Machine-learning estimates, not calculations

compound & method & remark & result \\
\hline
P6₃/mcm Zr₅Al₃C(101̄1)/Fm3̄m PbSe(100) & ML-r2SCAN+rVV10 & this method failed a lab check: work of separation & interface separation energy 1.98 J m-2 \\
P6/mmm LaCu₂(101̄1)/Fm3̄m NdS(100) & ML-r2SCAN+rVV10 & - & interface separation energy 1.32 J m-2 \\
Pm3̄m LaSn₃(110)/P6₃/mcm Sc₅Ge₃(101̄0) & ML-r2SCAN+rVV10 & - & interface separation energy 2.11 J m-2 \\
Mo(110) on a WO₃(1̄01) substrate & ML-r2SCAN+rVV10 & this method failed a lab check: a work of adhesion's change between two substrates & work of interfacial separation per unit area 1.37 J m-2 \\